A fitted model's guesses for materials that may not exist (not calculations)

Compound; Symmetry; Case; Functional; Remark; Result
rhombohedral Zr2CoP; R-3, rhombohedral; (02-21) slab; ML-r2SCAN; -; *H2O adsorption energy ΔE from r2SCAN -1.12 eV
Hf3Ti2In3; P63/mcm; (0001) surface; ML-r²SCAN+rVV10; -; specific surface energy 1.85 J m-2
GaAs1−xSbx (x = 0.8125)/GaAs1−xSbx (x = 0.875) heterojunction, coherently strained to (001)-oriented GaSb; -; -; ML-HSE06+SOC; this method failed a lab check; valence band step from the second layer to the first layer 0.00 eV
tetragonal K3NbNi8Se9; I4/mmm, tetragonal; (110) slab; ML-RPBE; -; carbon adsorption energy calculated with the RPBE functional 3.57 eV